Task: estimate the ML-r2SCAN meta-GGA result for Cu2AlP2S in Cc.
Answer: Poisson ratio 0.341

Task: estimate the ML-r2SCAN meta-GGA result for Mg2AgAu6 in C2/m.
Answer: Poisson ratio 0.384

Task: estimate the ML-r2SCAN meta-GGA result for In2Sc4Te in I4/mmm.
Answer: Poisson ratio 0.274

Task: estimate the ML-r2SCAN meta-GGA result for Al3ReB6Mo2Rh in P3m1.
Answer: Poisson ratio 0.238

Q: What does ML-r2SCAN meta-GGA give for Ag2Ga3Mn in Cmmm?
A: The Poisson ratio is 0.328.

Q: What does ML-r2SCAN meta-GGA give for CrMg3W2 in Pmm2?
A: The Poisson ratio is 0.247.

Task: estimate the ML-r2SCAN+rVV10 result for SrAl4Te7 in Pc.
Answer: Poisson ratio 0.312

Task: estimate the ML-r2SCAN meta-GGA result for F6MgPdSc in P-3.
Answer: Poisson ratio 0.335